Estimates for ideal, clean interfaces

1. cubic Co$_2$MnSi(111) grown on rhombohedral TlErS$_2$(0001): ML-predicted r2SCAN+rVV10 (remark: this method failed a lab check: work of separation) W$_{sep}$ 1.13 J m⁻²
2. cubic Rh(100) grown on cubic ZrB$_{12}$(100): ML-predicted r2SCAN+rVV10 W$_{sep}$ 5.45 J m⁻²
3. La(111)/CaO(110) interface: ML-predicted r2SCAN+rVV10 (remark: this method failed a lab check: a work of adhesion's change between two substrates) W$_{sep}$ 1.68 J m⁻²
4. Ir(001)/RhSi(110) interface: ML-predicted r2SCAN+rVV10 (remark: this method has passed no lab check, and failed one on pairs that react) W$_{sep}$ 4.43 J m⁻²
5. rhombohedral PtTe(0001) grown on tetragonal CuBS$_2$(110): ML-predicted r2SCAN+rVV10 (remark: this method failed a lab check: work of separation) W$_{sep}$ 0.41 J m⁻²
6. orthorhombic Ta$_5$B$_6$(010) grown on cubic YB$_6$(110): ML-predicted r2SCAN+rVV10 W$_{sep}$ 3.81 J m⁻²
7. P-6m2 WN(0001) on Pm-3m YbIn(110): ML-predicted r2SCAN+rVV10 W$_{sep}$ 3.35 J m⁻²
8. cubic PdGa(110) grown on orthorhombic Si$_2$CN$_4$(100): ML-predicted r2SCAN+rVV10 (remark: this method failed a lab check: work of separation) W$_{sep}$ 1.23 J m⁻²
9. hexagonal ZrNi$_3$(10-10) grown on cubic Co(110): ML-predicted r2SCAN+rVV10 W$_{sep}$ 4.19 J m⁻²
10. TaN(10-10) [P-62m] grown on hexagonal Ti$_3$Al(20-21): ML-predicted r2SCAN+rVV10 W$_{sep}$ 5.25 J m⁻²
11. cubic TbTe(100) grown on cubic RuTe$_2$(100): ML-predicted r2SCAN+rVV10 (remark: this method failed a lab check: work of separation) W$_{sep}$ 1.16 J m⁻²
12. Pm-3m FeNi3(111) on P42/ncm AuBr(001): ML-predicted r2SCAN+rVV10 (remark: this method failed a lab check: work of separation) W$_{sep}$ 0.63 J m⁻²
13. tetragonal Mo$_2$N(101) grown on monoclinic Ga$_4$GeO$_8$(001): ML-predicted r2SCAN+rVV10 (remark: this method failed a lab check: work of separation) W$_{sep}$ 2.91 J m⁻²
14. hexagonal Sm(0001) grown on cubic InAs(110): ML-predicted r2SCAN+rVV10 (remark: this method failed a lab check: work of separation) W$_{sep}$ 1.89 J m⁻²
15. R-3 Pd20Te7(11-20) on C2/c Ta2O5(110): ML-predicted r2SCAN+rVV10 (remark: this method failed a lab check: work of separation) W$_{sep}$ 0.88 J m⁻²
16. cubic SmRh(111) grown on hexagonal MoTe$_2$(0001): ML-predicted r2SCAN+rVV10 (remark: this method failed a lab check: work of separation) W$_{sep}$ 1.36 J m⁻²
17. cubic NbRh$_3$(100) grown on cubic Ar(100): ML-predicted r2SCAN+rVV10 (remark: this method failed a lab check: work of separation) W$_{sep}$ 0.21 J m⁻²
18. hexagonal Mo$_2$GaC(10-10) grown on hexagonal Ti$_2$AlN(10-10): ML-predicted r2SCAN+rVV10 W$_{sep}$ 4.15 J m⁻²
19. cubic Po(100) grown on cubic Li(110): ML-predicted r2SCAN+rVV10 W$_{sep}$ 1.48 J m⁻²
20. cubic La(110) grown on cubic Ca$_2$Ta$_2$O$_7$(110): ML-predicted r2SCAN+rVV10 (remark: this method failed a lab check: work of separation) W$_{sep}$ 1.77 J m⁻²
21. Pm-3m TiRe(100) on P42/mnm IrO2(110): ML-predicted r2SCAN+rVV10 W$_{sep}$ 6.19 J m⁻²
22. orthorhombic Y$_3$Ge$_5$(010) grown on cubic ScPd$_3$(100): ML-predicted r2SCAN+rVV10 W$_{sep}$ 2.88 J m⁻²
23. rhombohedral NaLuS$_2$(0001) grown on cubic CdF$_2$(111): ML-predicted r2SCAN+rVV10 W$_{sep}$ 0.64 J m⁻²
24. tetragonal HfH$_2$(101) grown on trigonal Ag$_2$F(10-10): ML-predicted r2SCAN+rVV10 W$_{sep}$ 2.5 J m⁻²
25. cubic ZrRu(111) grown on cubic Co$_2$FeAl(111): ML-predicted r2SCAN+rVV10 W$_{sep}$ 4.27 J m⁻²
26. Fd-3m ScNi2(111) on R-3m CsICl2(01-12): ML-predicted r2SCAN+rVV10 (remark: this method failed a lab check: work of separation) W$_{sep}$ 2.7 J m⁻²
27. cubic V$_3$Sb(100) grown on orthorhombic TaNi$_3$(010): ML-predicted r2SCAN+rVV10 W$_{sep}$ 4.5 J m⁻²
28. Pnma Ir3Si4(100) on Cmcm ZrSi2(001): ML-predicted r2SCAN+rVV10 W$_{sep}$ 2.78 J m⁻²
29. orthorhombic FeAl$_3$Si$_2$(001) grown on cubic CsCl(110): ML-predicted r2SCAN+rVV10 (remark: this method failed a lab check: work of separation) W$_{sep}$ 0.59 J m⁻²
30. NiAl(110) on V-ended V3Si(111) (A15 structure): ML-predicted r2SCAN+rVV10 (remark: this method has passed no lab check, and failed one on pairs that react) W$_{sep}$ 3.59 J m⁻²
31. cubic AgCl(100) grown on orthorhombic NaMgF$_3$(010): ML-predicted r2SCAN+rVV10 W$_{sep}$ 0.68 J m⁻²
32. CuPd(110)/MgAl$_2$O$_4$(001) interface: ML-predicted r2SCAN+rVV10 (remark: this method failed a lab check: a work of adhesion's change between two substrates) W$_{sep}$ 0.93 J m⁻²